Compound & Space group & Case & Theory & Remark & Result \\
\hline
Li2Ti3N4 & R-3m & neutral Li vacancy, Li-rich & ML-r²SCAN & - & formation energy 0.84 eV \\
amorphous Sb58Al42 oxide & - & - & an ML model of a learned potential & - & density 4.06 g/cm³ \\
CsNaNbOF5 & Pbcn, No. 60 & - & ML-r²SCAN & - & static dielectric constant 6.39 \\
KCd2(SO3)Cl3 & Cmc21, No. 36 & - & ML-r²SCAN+rVV10 & - & mean electron effective mass 0.84 electron masses \\
F dissolved in Al at 500 K & - & - & ML-r²SCAN & - & free energy of segregation to grain boundaries -0.77 eV \\
Sr2VTaO6 & P4/mmm, No. 123 & - & ML-r²SCAN+U & - & shear modulus 108 GPa \\
non-crystalline La2O3–TiO2 (40.8 mol% La2O3, 59.2 mol% TiO2) & - & - & ML-r²SCAN & a learned potential made the glass & static dielectric constant 24.1 \\
rhombohedral LaAlO3 (11-20) grown on cubic Ge (100) & - & - & ML-r²SCAN+rVV10 & this method failed a lab check & work of separation 1.08 J/m² \\
YbCr2Ga20 & Fd-3m, No. 227 & diffusion of interstitial Ga, path: the easiest & ML-r²SCAN on a learned potential's paths & - & migration barrier 0.28 eV \\
SiO2 (110) (I-42d) grown on orthorhombic PdP2O6 (210) & - & - & ML-r²SCAN+rVV10 & this method failed a lab check & work of separation 2.02 J/m² \\
LuAG (Lu3Al5O12) & - & Al_Lu + Lu_Al antisite pair, charge: 0 & ML-r²SCAN & - & energy to exchange two nearby atoms 3.35 eV \\
In dissolved in Pd at 400 K & - & - & ML-r²SCAN & - & free energy of segregation to grain boundaries -0.13 eV \\
PdBi2/monolayer WSSe (S side down) contact & - & - & ML-r²SCAN+rVV10 & - & unrelaxed work of separation 0.35 J/m² \\
PbGeSiO6 & P312, No. 149 & - & ML-r²SCAN & - & formation energy -1.87 eV per atom \\
Nb5Si3 in contact with GaSb (100) & - & - & ML-r²SCAN & - & interface energy 1.23 J/m² \\
ReOs6Ir & Pmm2, No. 25 & - & ML-r²SCAN & - & bulk modulus 367 GPa \\
PdGa2S4 & C2/m, No. 12 & (100) surface plane & ML-r²SCAN & - & adsorption energy of H by r2SCAN 0.46 eV \\
CdNpBr6 & P-31m, No. 162 & - & ML-r²SCAN+U+rVV10 & - & estimated band gap 1.81 eV \\
IrGeF5 & Immm, No. 71 & - & ML-r²SCAN & - & hole mass 2.41 m_e \\
Ag & Im-3m, No. 229 & dilute Al dopant & ML-r²SCAN & - & heat of solution from its element -0.16 eV \\
SrGa2S3O & P-1 & Ga and Sr on each other's sites, charge: 0 & ML-r²SCAN & - & energy to exchange two nearby atoms 3.40 eV \\
BaAu2RbSeS3 & P1 & - & ML-r²SCAN and r²SCAN+rVV10 & - & electronic permittivity 6.47 \\
V dissolved in Al at 600 K & - & - & ML-r²SCAN & - & free energy of segregation to grain boundaries -0.22 eV \\
LaOBr & P4/nmm, No. 129 & (001) surface plane & ML-r²SCAN & - & surface energy 0.10 J/m² \\